Machine-learning estimates, not calculations

According to ML-r2SCAN+rVV10, a TbAs(100) [Fm-3m]/SrN6(001) [Fddd] stack (remark: this method failed a lab check: work of separation) has a W_sep of 0.6 J/m^2.

According to ML-r2SCAN+rVV10, a FePt(101) [P4/mmm]/GaP(100) [F-43m] stack (remark: this method failed a lab check: work of separation) has a W_sep of 2.4 J/m^2.

At the ML-r2SCAN+rVV10 level, a TmOI(001) [P4/nmm]/Ge(110) [Fd-3m] stack shows a W_sep of 0.3 J/m^2.

At the ML-r2SCAN+rVV10 level, RuSi(110) with a Sb(0001) overlayer (remark: this method has passed no lab check, and failed one on pairs that react) shows a W_sep of 1.1 J/m^2.